ML-HSE06 + SOC gives CdS0.6875Te0.3125/Al0.6875Ga0.3125Sb on InAs(110) (remark: this method failed a lab check) a conduction band discontinuity ΔEc (positive if higher in the second layer) of 1.1 eV.
ML-HSE06 + SOC predicts that Si0.25Ge0.75/In0.0625Al0.25Ga0.6875As0.75P0.25 on Ge(001) (remark: this method failed a lab check) has a conduction band discontinuity ΔEc (positive if higher in the second layer) of 0.2 eV.